Surrogate-model predictions for real and hypothetical materials (not calculations).

crystal	symmetry	theory	remark	result
Ga0.6Al0.4O1.5 on Si	-	ML-r2SCAN with hybrid band edges	a learned potential made the glass; this method failed a lab check	conduction band discontinuity (insulator minus the semiconductor) 0.01 eV
3C-SiC(001)/Ti2Cu3 interface	-	ML-r²SCAN	-	γ_int 1.05 J m-2
GdErO3	I41md	ML-r²SCAN	-	average electron effective mass 0.55 m₀
monoclinic Hf2B3	C2/m, no. 12	ML-r²SCAN	-	plasma frequency 4.54 eV
Cr6In2Ge5C2F16	P-4m2	ML-r²SCAN	-	ΔEf -1.93 eV atom⁻¹
K2CuBiSe3O2	Pnma	ML-r²SCAN	-	mean linear CTE at 300 K 24.1 ppm/°C
melt-quenched amorphous Ti-Mg-O-N (cation ratio Ti:Mg = 88:12, N/(N+O) = 0.64)	-	ML-r2SCAN with HSE06's shift	a learned potential made the glass; this method failed a lab check	estimated optical band gap (Tauc) 2.84 eV
NiCo5O16	P2	ML-HSE06	-	electronic contribution to the dielectric constant 7.67